Estimated by a model fitted to DFT

Calculations on body-centered cubic W(100) on top of Ti(10-10) with ML-estimated r2SCAN+rVV10 yield a work of separation of 5.7 J/m².
Calculations on P63/mmc Tc(10-10) on Fm-3m Cu(100) with ML-estimated r2SCAN+rVV10 yield a work of separation of 3.83 J/m².
Calculations on Nb6C5(11-1) on top of CuAu(101) with ML-estimated r2SCAN+rVV10 yield a work of separation of 2.89 J/m².
With ML-estimated r2SCAN+rVV10, we obtain for Fe(110) on AlN(10−10) (wurtzite structure) (remark: this method failed its lab check) a work of separation of 2.49 J/m².
Calculations on Pm-3m MgAu(111) on P4/mbm Mo3B2(100) with ML-estimated r2SCAN+rVV10 yield a work of separation of 2.72 J/m².
With ML-estimated r2SCAN+rVV10, we obtain for NiSi2(111) on top of TiSe(10-10) a work of separation of 1.11 J/m².
With ML-estimated r2SCAN+rVV10, we obtain for P42/nmc HgI2(001) on R-3m NaHoS2(10-14) a work of separation of 0.22 J/m².
Calculations on P63mc CuI(11-20) on C2/c Ta2O5(111) with ML-estimated r2SCAN+rVV10 yield a work of separation of 0.37 J/m².
With ML-estimated r2SCAN+rVV10, we obtain for MgF2(110) on top of Au2O3(100) a work of separation of 0.65 J/m².
With ML-estimated r2SCAN+rVV10, we obtain for Hf(0001)/ZrC(110) (remark: this method has passed no lab check, and failed one on pairs that react) a work of separation of 4.55 J/m².
Calculations on C2/m Nb2Se(100) on Pnma Ca3AsN(100) with ML-estimated r2SCAN+rVV10 (remark: this method failed a lab check: work of separation) yield a work of separation of 1.13 J/m².
Calculations on P21/m HfTe3(001) on Pnma GeSe(100) with ML-estimated r2SCAN+rVV10 (remark: this method failed a lab check: work of separation) yield a work of separation of 0.37 J/m².